Neural-network predictions for materials that may not exist:

[ML-r2SCAN meta-GGA] SrInAsS [P63mc]: largest shear piezoelectric modulus d = 11.1 pC/N
[ML-r2SCAN+U and HSE06] ZnAlCrF6 [C2]: largest shear piezoelectric modulus d = 7.5 pC/N
[ML-PBEsol+U] PbNi3O4 [Ama2]: largest shear piezoelectric modulus d = 18.8 pC/N
[ML-r2SCAN meta-GGA] CeSi3O8 [Fdd2]: largest shear piezoelectric modulus d = 7.3 pC/N
[ML-r2SCAN+rVV10 and r2SCAN] BaO3 [P-421m]: largest shear piezoelectric modulus d = 18.6 pC/N
[ML-r2SCAN meta-GGA] Li2InAlSe4 [I-4]: largest shear piezoelectric modulus d = 8.5 pC/N
[ML-r2SCAN+U and HSE06] YMn2CrGaFe2O11 [P1]: largest shear piezoelectric modulus d = 10.0 pC/N
[ML-r2SCAN+U and HSE06] Sr3Mo2Se7 [Cc]: largest shear piezoelectric modulus d = 12.9 pC/N